Machine-learning estimates for possibly hypothetical materials (not calculations):

an ML model of the study of adsorption in HSE06 (starting from r2SCAN+rVV10's structures) run on CuCd2AlTe4 (space group #121), (102) facet finished: HSE06 adsorption energy of S = 0.24 eV
ML-r2SCAN with HSE06's shift run on a-SiTaOxNy (Si:Ta = 93:7, O:N = 81:19) (remark: a learned potential made the glass; this method failed a lab check) finished: predicted Tauc gap = 4.61 eV